Estimates, from a fitted model

Columns: ML-estimated E_g [eV]; ML-estimated melting temperature [K]; ML-estimated coefficient of thermal conductivity [W/(m K)]; ML-estimated polycrystalline bulk modulus [GPa]
Sr4Al5AgS12 3.57, 1409, 0.99, 46
Ca0.08Ba0.92ZnSbF 0.77, 1326, 1.37, 48
Ga(ClO3)3 6.68, 443, 2.15, 22
TcI4 0.91, 675, 0.97, 14
Cu2FeSnO4 1.60, 1346, 4.05, 130
Gd4Hf(SeO)4 1.35, 2048, 1.64, 90
AgBiP1.6Ge0.4S6 1.75, 931, 0.69, 36
CaFe0.92Mn0.08SeO 1.80, 1626, 2.74, 65
LiTa0.55Nb0.45O3 4.03, 1674, 3.81, 130
KH2(BrO3)3 (P1) 5.13, 466, 1.08, 18
Te0.72Se0.28 (P3_121) 0.66, 666, 1.48, 20
Mg2GeSiAs4 1.69, 1141, 6.8, 65
Ca2NI0.6Br0.4 2.90, 1657, 2.31, 58
CaBi4V2O12 2.52, 1286, 1.20, 62
Na3WClS4 3.14, 893, 1.18, 19
Gd3Zn5Te3As3O11 2.14, 1380, 1.55, 68
Nb2Tl4Te11 0.57, 837, 0.73, 22
CuH4Br1.88Cl0.12O2 2.62, 508, 1.95, 20
Sr0.3ZnHg1.7MoO6 3.05, 1156, 1.05, 77
Sr4LaSi3BiSe13 1.86, 1342, 0.478, 40
BiI2.94F0.06 1.77, 651, 0.402, 12
ZnZrN2 2.52, 1996, 7.4, 170
Cd3AgHgAsSe6 1.30, 989, 0.422, 42
MoRuS4 1.11, 1361, 14.3, 65
NaCa4P3O12 7.36, 1695, 1.75, 90
Tl3Ag9(PS4)4 2.29, 904, 0.265, 38
Na2Pr4Se4O19 4.71, 1335, 2.09, 90
Rb0.6K1.4AgAs3Se6 1.70, 721, 0.51, 19
Ag5As(S2Cl)2 2.08, 768, 0.225, 35
Mg2Cd6NiSe9 1.89, 1291, 1.72, 51
Fe2W3O8 1.10, 1667, 5.3, 150
Rb2Zn3Se4 3.04, 1283, 1.09, 29